ML estimates for known or invented materials (not simulated directly).

ML-r²SCAN+rVV10 run on La4Zr8Sb3P3Se6 (space group P4/mmm) finished: absorption cross section per unit volume of a small sphere in water from 400 to 700 nm = 15 μm²/μm³
ML-r²SCAN+rVV10 run on Pb(111) on SrO-ended SrTiO3(001) (cubic perovskite structure) finished: equilibrium interfacial distance d0 = 3.0 angstrom